{"formula": "K3BaCu7S6", "sg": "C2/m", "xc": "ML-r2SCAN", "energy offset of the second conduction band from the first [eV]": 0.56}
{"formula": "As3H4F3PO", "sg": "P21/c, no. 14", "xc": "ML-r²SCAN+rVV10 shifted to the HSE06 gap", "Abbe number Vd": 20.4}
{"formula": "amorphous Ta0.59Zr0.21Si0.2O2.29", "xc": "ML-r²SCAN with HSE06's shift", "remark": "a learned potential made the glass; this method failed a lab check", "refractive index n at λ = 633 nm": 1.989}
{"formula": "SrAlF5", "sg": "C2/c", "xc": "ML-r²SCAN shifted to the HSE06 gap", "ideal solar cell efficiency for a 0.5 μm thick absorber with direct absorption only [%]": 0.0}